orthorhombic La2NiS7V2 (space group Pmn21); ML-DFT (r2SCAN); elastic constant (C33): 120 GPa